Neural-network predictions for known or invented materials.

When the cerium neptunium sulfide Ce4NpS10 in I4/m is calculated with ML-r²SCAN+D4, the estimated band gap is 0.70 eV.

When a dilute V solute in Nb in Im-3m is calculated with ML-r2SCAN, the heat of solution from its element is 0.25 eV.